Estimated by a model fitted to DFT

[estimated r2SCAN+rVV10] P6/mmm TiB2(10-11) on P-6m2 WN(10-10): ideal work of separation (W_sep) = 2.86 J/m^2
[estimated r2SCAN+rVV10] tetragonal PdHg(101) on a hexagonal Ru(10-10) substrate: ideal work of separation (W_sep) = 3.09 J/m^2
[estimated r2SCAN+rVV10] tetragonal CuAu(001) on a cubic CsAu(110) substrate (remark: this method failed a lab check: work of separation): ideal work of separation (W_sep) = 1.43 J/m^2
[estimated r2SCAN+rVV10] orthorhombic ScSi(010) on a cubic DyH2(111) substrate: ideal work of separation (W_sep) = 1.46 J/m^2
[estimated r2SCAN+rVV10] cubic Nb3Au(110) on a tetragonal TiSb2(101) substrate: ideal work of separation (W_sep) = 3.09 J/m^2
[estimated r2SCAN+rVV10] hexagonal ZrTe(10-10) on a tetragonal Zr3Ge(100) substrate: ideal work of separation (W_sep) = 1.92 J/m^2
[estimated r2SCAN+rVV10] Fm-3m Ni(100) on P42/mnm CoGa3(001): ideal work of separation (W_sep) = 3.82 J/m^2
[estimated r2SCAN+rVV10] cubic Ba3SnO(110) on a rhombohedral Sr3V2O8(01-12) substrate (remark: this method failed a lab check: work of separation): ideal work of separation (W_sep) = 1.22 J/m^2